Predictions of a model fitted to DFT for possibly hypothetical materials (not first-principles results):

an ML model of a dielectric-dependent hybrid + spin-orbit coupling run on Sr0.5Pb0.5TiO3/CaSnO3 on GdScO3(001) (remark: this method failed a lab check) finished: electron barrier from the first layer into the second = 0.5 eV
an ML model of a dielectric-dependent hybrid + spin-orbit coupling run on CaSnO3/YLu0.5In0.5O3 interface on SrTiO3(001) (remark: this method failed a lab check) finished: electron barrier from the first layer into the second = 2.0 eV
an ML model of a dielectric-dependent hybrid + spin-orbit coupling run on PbHfO3/LaSc0.75Al0.25O3 interface on Ba0.5Ca0.5HfO3(001) (remark: this method failed a lab check) finished: electron barrier from the first layer into the second = 2.1 eV
an ML model of a dielectric-dependent hybrid + spin-orbit coupling run on PbTi0.25Zr0.75O3/CaTiO3 interface on SrZr0.25Hf0.75O3(001) (remark: this method failed a lab check) finished: electron barrier from the first layer into the second = -0.4 eV
an ML model of a dielectric-dependent hybrid + spin-orbit coupling run on β-Ga2O3/β-AlGaO3 interface on β-Ga2O3(001) (remark: this method failed a lab check) finished: electron barrier from the first layer into the second = 0.9 eV
an ML model of a dielectric-dependent hybrid + spin-orbit coupling run on β-Al0.75Ga1.25O3/β-Al0.5In0.25Sc1.25O3 on β-Ga2O3(001) (remark: this method failed a lab check) finished: electron barrier from the first layer into the second = 0.7 eV
an ML model of a dielectric-dependent hybrid + spin-orbit coupling run on β-In0.25Al0.75GaO3/β-Ga0.5Al1.5O3 interface on β-Ga2O3(001) (remark: this method failed a lab check) finished: electron barrier from the first layer into the second = 0.8 eV
an ML model of a dielectric-dependent hybrid + spin-orbit coupling run on β-Al0.25In0.25Lu1.5O3/β-AlGaO3 on β-Ga2O3(010) (remark: this method failed a lab check) finished: electron barrier from the first layer into the second = 0.0 eV
an ML model of a dielectric-dependent hybrid + spin-orbit coupling run on Pb0.5Sr0.5SnO3/KNb0.75Ta0.25O3 interface on KTaO3(001) (remark: this method failed a lab check) finished: electron barrier from the first layer into the second = -0.9 eV
an ML model of a dielectric-dependent hybrid + spin-orbit coupling run on AgNbO3/BaGe0.5Ti0.5O3 interface on Ba0.5Pb0.5TiO3(001) (remark: this method failed a lab check) finished: electron barrier from the first layer into the second = 1.4 eV
an ML model of a dielectric-dependent hybrid + spin-orbit coupling run on NaNbO3/LaScO3 interface on BaTiO3(001) (remark: this method failed a lab check) finished: electron barrier from the first layer into the second = 3.0 eV
an ML model of a dielectric-dependent hybrid + spin-orbit coupling run on β-Al1.5In0.25Ga0.25O3/β-AlGa0.75In0.25O3 interface on β-Al0.5Ga1.5O3(010) (remark: this method failed a lab check) finished: electron barrier from the first layer into the second = -0.4 eV
an ML model of a dielectric-dependent hybrid + spin-orbit coupling run on Sr0.5Pb0.5Hf0.75Ge0.25O3/SrZr0.25Sn0.75O3 on SrZrO3(001) (remark: this method failed a lab check) finished: electron barrier from the first layer into the second = -0.3 eV
an ML model of a dielectric-dependent hybrid + spin-orbit coupling run on BaTi0.5Sn0.5O3/KTaO3 interface on KNbO3(001) (remark: this method failed a lab check) finished: electron barrier from the first layer into the second = -1.2 eV
an ML model of a dielectric-dependent hybrid + spin-orbit coupling run on Pb0.5Ca0.5HfO3/PbZrO3 interface on La0.5Y0.5ScO3(001) (remark: this method failed a lab check) finished: electron barrier from the first layer into the second = -1.3 eV
an ML model of a dielectric-dependent hybrid + spin-orbit coupling run on PbHf0.75Zr0.25O3/AgTaO3 interface on SrHf0.5Ge0.5O3(001) (remark: this method failed a lab check) finished: electron barrier from the first layer into the second = -0.3 eV